Estimated by a model fitted to DFT

ML-estimated r2SCAN+rVV10 run on tetragonal TiAlN2(001) [rock salt (100)] grown on tetragonal PaAs2(001) finished: work of separation (WoS) = 1.65 J/m²
ML-estimated r2SCAN+rVV10 run on bcc Na(110) grown on hexagonal MoN(11-20) finished: work of separation (WoS) = 1.39 J/m²
ML-estimated r2SCAN+rVV10 run on Rh(001) on Ni2Si(210) (Co2Si structure) (remark: this method has passed no lab check, and failed one on pairs that react) finished: interfacial cleavage energy = 4.6 J/m²
ML-estimated r2SCAN+rVV10 run on film of Pt(111) on LiYF4(101) (remark: this method failed a lab check: a work of adhesion's change between two substrates) finished: interfacial cleavage energy = 0.53 J/m²
ML-estimated r2SCAN+rVV10 run on Pm-3m RuAl(110) on Pm-3m SrMg(110) finished: work of separation (WoS) = 2.4 J/m²
ML-estimated r2SCAN+rVV10 run on hexagonal InGaO3(10-12) grown on cubic Si(111) finished: work of separation (WoS) = 2.39 J/m²
ML-estimated r2SCAN+rVV10 run on I41md NbP(001) on P213 PtAl(110) finished: work of separation (WoS) = 4.01 J/m²
ML-estimated r2SCAN+rVV10 run on TiSi2(010) [Cmcm] grown on cubic Li2Se(111) (remark: this method failed a lab check: work of separation) finished: work of separation (WoS) = 1.05 J/m²
ML-estimated r2SCAN+rVV10 run on L21 Co2FeAl(110) grown on cubic CsPbF3(110) (remark: this method failed a lab check: work of separation) finished: work of separation (WoS) = 0.76 J/m²
ML-estimated r2SCAN+rVV10 run on body-centered tetragonal In(110) grown on monoclinic BiS2(10-1) (remark: this method failed a lab check: work of separation) finished: work of separation (WoS) = 0.81 J/m²
ML-estimated r2SCAN+rVV10 run on orthorhombic PtGe2(010) grown on rhombohedral PtTe(0001) finished: work of separation (WoS) = 0.8 J/m²
ML-estimated r2SCAN+rVV10 run on cubic TiW(111) [bcc (111)] grown on trigonal CaZn2P2(0001) (remark: this method failed a lab check: work of separation) finished: work of separation (WoS) = 2.89 J/m²
ML-estimated r2SCAN+rVV10 run on Pm-3m HoTl(110) on Im-3m Ta(110) finished: work of separation (WoS) = 3.11 J/m²
ML-estimated r2SCAN+rVV10 run on α-Ti3SiC2(0001) grown on orthorhombic Bi2S3(100) (remark: this method failed a lab check: work of separation) finished: work of separation (WoS) = 3.14 J/m²
ML-estimated r2SCAN+rVV10 run on Im-3m Na(111) on Pm-3m SmRh(111) finished: work of separation (WoS) = 1.4 J/m²
ML-estimated r2SCAN+rVV10 run on orthorhombic BaAg2(011) grown on orthorhombic RuB2(100) finished: work of separation (WoS) = 1.95 J/m²